formula; symmetry; system; functional; result
Mg4Ni4RuRh3In4; P-43m; (100) surface; ML-r²SCAN; nitrogen adsorption energy calculated with the r²SCAN functional -0.69 eV
LiMg₂AlZn₄; Im3̄m; -; ML-r²SCAN; ω_p 7.54 eV
Ba₃Y₄O₉(101̄1) slab; R32; -; ML-r²SCAN; surface formation energy 1.05 J/m²
SnP₂O₆ (stannous metaphosphate); P3̄1m; (0001) surface plane, from the bulk band edges; ML-HSE06; ionization potential (IP) 5.95 eV